Y₂Zn₄ThO₄Se₅ (space group P4̄m2), neutral missing O atom, O-rich; ML-r2SCAN; defect formation energy: 6.97 eV
ScRh₂Sb (space group P4/mmm); ML-r2SCAN, quasi-harmonic to first order; r2SCAN-calculated average linear thermal expansivity at T = 300 K: 13.6 ppm/°C
(001) Pd₁₃Hg₂ surface (space group P1̄); ML-r2SCAN; r²SCAN ΔE_ads(H): -0.53 eV
MnTlGe5Pd6Pt4 (space group I4mm); ML-r2SCAN; estimated energy gap: 0.00 eV